None of the values below was calculated or measured; each is a machine-learned estimate of what the named method would yield. Some random noise has been added.

Method: ML-r²SCAN; property: relaxed film-substrate work of separation; structure: TiN(001) on Al-terminated V₂AlC(0001) with 10.4 atoms/nm² of chlorine between them (remark: not checked against measurements); value: 0.38 J/m2.
What does ML-r²SCAN give for the work of separation of the NiAl(110)/CoSi₂(110) junction incorporating carbon at an areal density of 6.7 nm^-2 (remark: not checked against measurements)? 2.3 J/m2.
For reference, the ML-HSE06 binding energy of the complex (neutral defects, > 0 is attractive) for an Al–Ru defect pair (Al_Si–Ru_Si) in diamond cubic Si is about 0.54 eV.
When germanium on the W sublattice with the W monovacancy as its nearest neighbour in ML WS₂ is treated with ML-HSE06, the pair binding energy (neutral charge states, negative if unbound) is 1.2 eV.
ML-r²SCAN predicts the dopant segregation energy (positive if the dopant prefers the semiconductor interior to every interface site) for one carbon atom in an interstitial position at the interface that SiGe(110) forms with SrSi (relaxed from COD 1538529) (remark: an idealized interface) to be about -2.0 eV.
The interfacial work of separation for the Mo(110)/V-terminated SrVO₃(001) junction incorporating 4.6e14 atoms/cm² of boron (remark: this method has passed no lab check, and failed one on pairs that react), according to ML-r²SCAN+rVV10, is 2.7 J/m2.
We consider Cr(110)/B-terminated ScB₂(112̄1) with 9.5 atoms/nm² of chromium between film and substrate (remark: not checked against measurements), for which the ML-r²SCAN relaxed work of adhesion is about 4.6 J/m2.
What does ML-HSE06 give for the binding energy E$_{b}$ for neutral defects (positive if bound) of the Te–Sc complex (Te$_{O}$–Sc$_{i}$) in tetragonal strontium titanate? 0.9 eV.
The predicted relaxed separation work (lower of the values for leaving the impurity on the film or on the substrate) for the NiAl(110)/HfSi₂(101) junction incorporating chromium at 14.0 atoms per nm² (remark: not checked against measurements), using ML-r²SCAN, is 3.2 J/m2.
For Cu on Si's site next to Sb on C's site in 4H-SiC (P63mc), the association energy (neutral pair from neutral constituents, energy cost of separating the pair) at the ML-HSE06 level of theory is 4.6 eV.
